Output of a DFT surrogate for known or invented materials (not first-principles results):

ML-r2SCAN+rVV10 on a learned potential's paths run on lead sulphide (PbS) (Pbcm, orthorhombic), Pb vacancy migration, ion charge: 2, path: the easiest finished: migration barrier = 0.89 eV
ML-DFT (r2SCAN) run on amorphous ZrO2 covered by LaRh, with 2 O/nm² at the interface (remark: a learned potential made the glass; this method failed a lab check) finished: effective workfunction Φ_eff = 3.55 eV
ML-r2SCAN+rVV10 with HSE06 band edges run on Pnnm CuSe2(010) on C2/m InNbO4(110) (remark: this method failed a lab check) finished: electron injection barrier = 2.70 eV
ML-RPBE run on Sc2RuRh5B2 (P4/mbm, tetragonal), (310) facet finished: DFT-RPBE adsorption energy E_ads of S = -2.43 eV
ML-r2SCAN+rVV10 run on C19H12N2O2S (P-1, triclinic) finished: predicted energy gap = 2.12 eV
ML-HSE06 on a learned potential's paths run on Ba2InYO5 (P63/mmc, hexagonal), Ba vacancy migration, ion charge: 2, path: the easiest finished: migration barrier = 1.41 eV
ML-r2SCAN+rVV10 run on Cr2La3 (C2/m, monoclinic) finished: E_f = 0.16 eV/atom
ML-DFT (r2SCAN) run on Er2Pd2Ta (Immm, orthorhombic) (remark: 4f levels left out) finished: predicted energy gap = 0.00 eV
ML-DFT (r2SCAN) run on DyHfSbO6 (P-31c, trigonal) (remark: without LO-TO splitting) finished: maximum zone-center phonon frequency (no LO-TO splitting) = 714 cm-1
ML-DFT (r2SCAN) run on Ti2VCo3 (P4/mmm, tetragonal) finished: predicted energy gap = 0.00 eV
ML-hybrid DFT (HSE06) run on Cu2MgGeTe4 (I-42m, tetragonal), Li substitutional on Mg (LiMg) (remark: further charges may be stable) finished: trap level Et − Ev (0/-) = 0.04 eV
ML-DFT (r2SCAN) run on Li8LuBiNb4Se13 (P3m1, trigonal) finished: E_f = -1.26 eV/atom